Machine-learning estimates, not calculations

Crystal & Functional & Remark & Ideal work of separation [J/m^2] \\
\hline
C2221 Y3TaO7(110) on P-3m1 AgScSe2(0001) & ML-estimated r2SCAN+rVV10 & - & 1 \\
Cu₁₅Si₄(110)/Bi(011̄2) junction & ML-estimated r2SCAN+rVV10 & - & 1.63 \\
W(110)/Mo₂N(100) (anti-anatase structure) & ML-estimated r2SCAN+rVV10 & this method has passed no lab check, and failed one on pairs that react & 4.47 \\
ZrAl₃(001)/Ba₂OTe(001) junction & ML-estimated r2SCAN+rVV10 & this method failed a lab check: work of separation & 0.45 \\
LaS(100)/HoAs(100) junction & ML-estimated r2SCAN+rVV10 & - & 1.57 \\
CuPd(110) on TaN(10−10) (tungsten carbide structure) & ML-estimated r2SCAN+rVV10 & this method has passed no lab check, and failed one on pairs that react & 2.13 \\
Zn(0001)/Sr₂Ge(001) junction & ML-estimated r2SCAN+rVV10 & this method failed a lab check: work of separation & 1.33 \\
TaTe₂(201̄)/NaI(100) junction & ML-estimated r2SCAN+rVV10 & this method failed a lab check: work of separation & 0.22 \\
ErMg(100)/Rh(111) junction & ML-estimated r2SCAN+rVV10 & - & 4.4 \\
R-3m AgScO2(11-20) on P42/mnm MgH2(100) & ML-estimated r2SCAN+rVV10 & - & 1.07 \\
Ir(001)/VB(101) (CrB structure) & ML-estimated r2SCAN+rVV10 & this method has passed no lab check, and failed one on pairs that react & 5.41 \\
ScAl₃(100)/SrTiO₃(110) junction & ML-estimated r2SCAN+rVV10 & this method failed a lab check: work of separation & 1.48 \\
Fd-3m YIr2(100) on P-3m1 La2O3(01-11) & ML-estimated r2SCAN+rVV10 & this method failed a lab check: work of separation & 1.33 \\
bcc W(100)/Fe₂B(001) junction & ML-estimated r2SCAN+rVV10 & - & 5.57 \\
Ti₅Si₃(101̄1)/CaMg₂Bi₂(101̄1) junction & ML-estimated r2SCAN+rVV10 & this method failed a lab check: work of separation & 1.59 \\
Sr₂Sn(001)/NaCl(100) junction & ML-estimated r2SCAN+rVV10 & - & 0.35 \\
Ta₄AlC₃(0001)/Hf₃Te₂(001) junction & ML-estimated r2SCAN+rVV10 & - & 1.64 \\
In(101)/FePt(101) junction & ML-estimated r2SCAN+rVV10 & - & 2.36 \\
ZnO(112̄0)/BaSb₂O₆(101̄2) junction & ML-estimated r2SCAN+rVV10 & - & 1.34 \\
tetragonal GeO₂(101)/ScN(100) junction & ML-estimated r2SCAN+rVV10 & - & 1.25 \\
ZrW₂(111)/Ta₃AlC₂(0001) junction & ML-estimated r2SCAN+rVV10 & - & 6.63 \\
Ir(100)/NiB(111) junction & ML-estimated r2SCAN+rVV10 & - & 4.94 \\
Sc₃InN(110)/LaMg₃(111) junction & ML-estimated r2SCAN+rVV10 & - & 2.1 \\
Y₅Ge₃(101̄0)/V₃B₄(110) junction & ML-estimated r2SCAN+rVV10 & - & 3.12 \\
Zr₂Ni(110)/Al₄CO₄(110) junction & ML-estimated r2SCAN+rVV10 & this method failed a lab check: work of separation & 2.26 \\
P-43m Cu3NbSe4(110) on Fm-3m Li2Te(110) & ML-estimated r2SCAN+rVV10 & - & 0.63 \\
SrBi₂O₄(100)/Ba₂CaWO₆(110) junction & ML-estimated r2SCAN+rVV10 & - & 0.5 \\
SrAgP(0001)/ε-GaSe(0001) junction & ML-estimated r2SCAN+rVV10 & - & 0.61 \\
Ti₂InN(0001)/ScSb(100) junction & ML-estimated r2SCAN+rVV10 & - & 2.83 \\
Gd₃NbO₇(100)/ScTaO₄(110) junction & ML-estimated r2SCAN+rVV10 & - & 2.11 \\
Fddd RuAl2(001) on P-3m1 CaZn2As2(0001) & ML-estimated r2SCAN+rVV10 & - & 1.71 \\
P4132 Ta3Al2C(100) on Pm-3n Mo3Ge(100) & ML-estimated r2SCAN+rVV10 & - & 5.03 \\